Properties predicted by machine learning for known or invented materials.

Q: What does ML-HSEsol give for scheelite CaWO<sub>4</sub>?
A: The ΔH<sub>f</sub> is -2.77 eV atom⁻¹.

Task: estimate the ML-DFT (r2SCAN) result for TiCoRuSn [F-43m].
Answer: ΔH<sub>f</sub> -0.44 eV atom⁻¹

Task: estimate the ML-DFT (r2SCAN) result for Cr3Fe4Co3P12 [R-3m].
Answer: ΔH<sub>f</sub> -0.42 eV atom⁻¹

Q: What does ML-DFT (r2SCAN) give for Bi3Ge2 [R-3m]?
A: The ΔH<sub>f</sub> is 0.15 eV atom⁻¹.